| Crystal | Theory | Remark | Electron barrier height [eV] |
|---|---|---|---|
| P6/mmm AlB2(0001) on I-42d SiO2(001) | ML-r2SCAN+rVV10 with HSE06 band edges | this method failed a lab check | 3.0 |
| P4/mmm MnPd(110) on R3m Sb2TeSe2(0001) | ML-r2SCAN+rVV10 with HSE06 band edges | this method failed a lab check | -0.3 |
| WN (101̄0) [P6̄m2]/BaSb₂O₆ (112̄0) [P3̄1m] | ML-r2SCAN+rVV10 with HSE06 band edges | this method failed a lab check | 1.1 |
| Im-3m Fe(110) on P42/mnm RuIn3(001) | ML-r2SCAN+rVV10 with HSE06 band edges | this method failed a lab check | 0.3 |
| FeCo (110) [Pm3̄m]/AlN (112̄0) [P6₃mc] | ML-r2SCAN+rVV10 with HSE06 band edges | this method failed a lab check | 2.8 |
| TaN (101̄0) [P6̄2m]/MoO₃ (100) [Pnma] | ML-r2SCAN+rVV10 with HSE06 band edges | this method failed a lab check | 0.2 |
| Au (111) [Fm3̄m]/BaNiO₃ (101̄0) [P6₃/mmc] | ML-r2SCAN+rVV10 with HSE06 band edges | this method failed a lab check | 1.5 |
| Nb₃Te (110) [Pm3̄n]/LiO (101̄0) [P6₃/mmc] | ML-r2SCAN+rVV10 with HSE06 band edges | this method failed a lab check | 1.9 |